All values below are estimates from a machine-learned model of what the named method would give, not calculations or measurements. Some random noise has been added.

In this work, the capture energy (drop in energy on adding one neutral interstitial to the neutral cluster) for the Ni interstitial held at a complex of one vacancy and four Ga on adjoining lattice sites in germanium at the estimated HSE06 level is about 2.4 eV.
Note that the estimated HSE06 binding energy (neutral pair relative to its separate neutral parts, positive if bound) for SiGe (F-43m) with the Cu interstitial sitting right next to the P_Ge substitutional defect is 0.6 eV.
Within the estimated HSE06 approximation, the binding energy (neutral pair relative to its separate neutral parts, positive if bound) for Mn substituting for Si next to Y at a site normally held by Si in silicon takes the value 2.4 eV.
When one Cr atom in an interstitial position bound to a vacancy with three Zn on neighbouring lattice sites in Ge (Fd-3m) is treated with estimated HSE06, the interstitial detachment energy (cost of moving the added interstitial far from the cluster, all species neutral) is 1.6 eV.
For the pair binding energy of a single Au atom replacing Ge directly beside Fe substituting for Ge in SiGe, ordered as zinc blende (the real alloy is random) (remark: all defects neutral), estimated HSE06 yields about 0.8 eV.
For a system consisting of a defect pair in silicon with Cl on a host lattice site next to an extra O atom between lattice sites, the estimated HSE06 association energy (energy released on pairing, with all species neutral) is 1.7 eV.
For a single vanadium interstitial trapped by a vacancy decorated with three Bi on adjacent substitutional sites in Ge, estimated HSE06 gives the interstitial trapping energy (energy before capture minus energy after, neutral charge states throughout) as 1.4 eV.
